amorphous Sb41Te44S15 / ML-r²SCAN+rVV10 (remark: a learned potential made the glass) / formation energy relative to the pure elements: -0.04 eV/atom
amorphous BC:H (33 at.% B, 58 at.% C and 9 at.% H, 1.862 g/cm3) / ML-r²SCAN+rVV10 (remark: a learned potential made the glass) / formation energy relative to the pure elements: 0.37 eV/atom
amorphous Sn18.3Hf10Zn7.5O64.2 / ML-r²SCAN+rVV10 (remark: a learned potential made the glass) / formation energy relative to the pure elements: -2.30 eV/atom
amorphous Sn86In6Zn5N3 oxide / ML-r²SCAN+rVV10 (remark: a learned potential made the glass) / formation energy relative to the pure elements: -1.73 eV/atom
amorphous Hf–Ga–O–N (37.6 at.% Hf, 5.6 at.% Ga, 2.8 at.% O and 53.9 at.% N) / ML-r²SCAN+rVV10 (remark: a learned potential made the glass) / formation energy relative to the pure elements: -1.81 eV/atom
amorphous Ge54Te33Se13 / ML-r²SCAN+rVV10 (remark: a learned potential made the glass) / formation energy relative to the pure elements: 0.04 eV/atom
amorphous Al76Si12Y6Se6 oxide / ML-r²SCAN+rVV10 (remark: a learned potential made the glass) / formation energy relative to the pure elements: -3.13 eV/atom
amorphous Si16P14.8O69.1 / ML-r²SCAN+rVV10 (remark: a learned potential made the glass) / formation energy relative to the pure elements: -2.60 eV/atom
amorphous Ba3B (2.021 g/cm3) / ML-r²SCAN+rVV10 (remark: a learned potential made the glass) / formation energy relative to the pure elements: -0.07 eV/atom
amorphous SiC:H (22 at.% Si, 41 at.% C and 37 at.% H, 2.447 g/cm3) / ML-r²SCAN+rVV10 (remark: a learned potential made the glass) / formation energy relative to the pure elements: 0.08 eV/atom
amorphous Si70H18N12 at 2.251 g/cm³ / ML-r²SCAN+rVV10 (remark: a learned potential made the glass) / formation energy relative to the pure elements: 0.00 eV/atom
amorphous Si–Al–O–N (30.4 at.% Si, 9.1 at.% Al, 32.7 at.% O and 27.8 at.% N) / ML-r²SCAN+rVV10 (remark: a learned potential made the glass) / formation energy relative to the pure elements: -2.05 eV/atom